Calculated results with some random noise added

Compound  Space group  System  Functional  Remark  Result
4H-carborundum  P6_3mc, hexagonal  antisite silicon on the carbon sublattice neighboring a vanadium-for-silicon substitution  approximate DFT-HSE06  -  binding energy for Si_C^{×} + vanadium_Si^{×} -> (Si_C-vanadium_Si)^{×} (positive if bound) 0.74 eV
GaN  P63mc  vacancy-mediated zinc diffusion, wurtzite, on Ga's site, paired with a vacancy of Ga, charge -4  approximate r2SCAN  The guest and the vacancy have formal charges of one sign, so they may repel, and be kept together only by the definition  activation energy for migration (within the (0 0 1) plane) 1.96 eV
ferroelectric orthorhombic HfO2  -  Ta in place of one Hf atom beside Al at a Hf site  approximate HSE06  -  E(0/-1) − E_VBM 5.17 eV
monoclinic ZrO2  P21/c  Sr_Zr-Ta_Zr pair  approximate HSE06  the host may rearrange around Sr_Zr–Ta_Zr(+1); the host may rearrange around Sr_Zr(0)  fixed-charge binding energy for Sr_Zr(0) + Ta_Zr(+1) → Sr_Zr–Ta_Zr(+1) -0.44 eV
θ-Al2O3  -  Hf_Al-H_i complex  approximate HSE06  -  0/-1 thermodynamic level below the CBM 0.19 eV
zinc-blende ZnS  -  Al on Zn's site next to Na on Zn's site  approximate HSE06  -  binding energy when E_F lies at the valence band's top 0.74 eV
β-Si3N4  -  Hf_Si substitution next to a vacancy on the N site  approximate HSE06  -  E(+1/0) − E_VBM 1.85 eV
bulk hexagonal BN  -  Be_B-N_B pair  approximate HSE06  -  +1/0 level, VBM-referenced 1.8 eV
α-quartz SiO2  P3221  Al_Si-N_O complex  approximate HSE06  the host may rearrange around Al_Si–N_O(+2)  thermodynamic charge transition level (+2/+1) from the valence band 0.55 eV
diamond cubic Si  Fd-3m  nearest-neighbour configuration of the H_i defect and Pd substituting for Si  approximate HSE06  -  binding energy of the complex formed via Pd_Si(0) + H_i(+1) → Pd_Si–H_i(+1) 1.24 eV
bixbyite In2O3  -  Ga occupying one In site with Ti occupying one In site as its nearest neighbour  approximate HSE06  -  association energy for Ga_In(0) + Ti_In(+1) → Ga_In–Ti_In(+1) -0.43 eV
rhombohedral LaAlO3  R-3c  Mg_Al-Si_Al pair  approximate HSE06  -  binding energy with the Fermi level at mid-gap -0.08 eV
Nb  Im-3m  Ru_Nb-V_Nb pair, bcc  approximate r2SCAN  -  rate-limiting migration barrier (in all three dimensions) 1.31 eV
hexagonal La2O3  P-3m1  single Sr atom replacing La next to the Zr-on-La substitution  approximate HSE06  the host may rearrange around Sr_La–Zr_La(-1); a level of Zr_La(0) may be missing  binding energy of the pair in charge state -1 0.35 eV
cubic diamond (C)  -  Sn on C's site next to interstitial C  approximate HSE06  Sn_C–C_i(-2) may not be converged  binding energy for E_F pinned at the conduction band's bottom 3.74 eV
zinc-blende GaAs  F-43m  Ga_As-Mg_Ga complex  approximate HSE06  -  transition level below conduction band (+3/0) 1.48 eV